Estimates for ideal, clean interfaces

{"formula": "film of Co₂MnAl(100) on BaWO₄(001)", "xc": "ML-predicted r²SCAN+rVV10", "remark": "this method failed a lab check: work of separation", "work of separation [J/m²]": 1.27}
{"formula": "lithium niobate-type LiTaO₃(10−10) with a Pb(111) overlayer", "xc": "ML-predicted r²SCAN+rVV10", "remark": "this method failed a lab check: a work of adhesion's change between two substrates", "work of separation [J/m²]": 0.51}
{"formula": "SnO2-terminated cubic perovskite-type BaSnO₃(001) with an Ir(001) overlayer", "xc": "ML-predicted r²SCAN+rVV10", "remark": "this method failed a lab check: a work of adhesion's change between two substrates", "work of separation [J/m²]": 2.37}
{"formula": "film of Bi₂TeO₆(110) on Mg₄Ta₂O₉(0001)", "xc": "ML-predicted r²SCAN+rVV10", "work of separation [J/m²]": 1.61}
{"formula": "film of Bi₃Se₄(0001) on cubic ZrO₂(111)", "xc": "ML-predicted r²SCAN+rVV10", "remark": "this method failed a lab check: work of separation", "work of separation [J/m²]": 0.28}
{"formula": "K(110) on In2O3(01−12) (corundum structure)", "xc": "ML-predicted r²SCAN+rVV10", "remark": "this method failed a lab check: a work of adhesion's change between two substrates", "work of separation [J/m²]": 0.96}
{"formula": "Pm-3m LaPb3(110) on P6/mmm LaCu2(10-11)", "xc": "ML-predicted r²SCAN+rVV10", "work of separation [J/m²]": 1.62}
{"formula": "film of Ni₂Si(100) on ScNbO₄(110)", "xc": "ML-predicted r²SCAN+rVV10", "remark": "this method failed a lab check: work of separation", "work of separation [J/m²]": 1.23}
{"formula": "film of Ti₂AlN(10-10) on NbB(111)", "xc": "ML-predicted r²SCAN+rVV10", "work of separation [J/m²]": 2.69}
{"formula": "film of Zr₃Te(100) on HoS(100)", "xc": "ML-predicted r²SCAN+rVV10", "work of separation [J/m²]": 1.7}
{"formula": "film of Nb₂C(100) on InI(010)", "xc": "ML-predicted r²SCAN+rVV10", "remark": "this method failed a lab check: work of separation", "work of separation [J/m²]": 2.11}
{"formula": "film of NbRu(101) on TaNi₂(110)", "xc": "ML-predicted r²SCAN+rVV10", "work of separation [J/m²]": 4.74}
{"formula": "film of Co₂Si(001) on ThRh₃(110)", "xc": "ML-predicted r²SCAN+rVV10", "work of separation [J/m²]": 4.46}
{"formula": "film of Co₂FeAl(110) on NaF(100)", "xc": "ML-predicted r²SCAN+rVV10", "remark": "this method failed a lab check: work of separation", "work of separation [J/m²]": 0.39}
{"formula": "film of Pb(100) on NdN(100)", "xc": "ML-predicted r²SCAN+rVV10", "remark": "this method failed a lab check: work of separation", "work of separation [J/m²]": 0.95}
{"formula": "film of SrCaGe(100) on Th₃N₄(0001)", "xc": "ML-predicted r²SCAN+rVV10", "work of separation [J/m²]": 0.75}